KY2MgSn2Bi2 (P-4m2) was studied in ML-r2SCAN+rVV10, where its net moment equals 0.000 μB/atom. ordered In0.5Ga0.5Ni9 (Cm, monoclinic) was studied in ML-DFT (r2SCAN), where its net moment equals 0.550 μB/atom.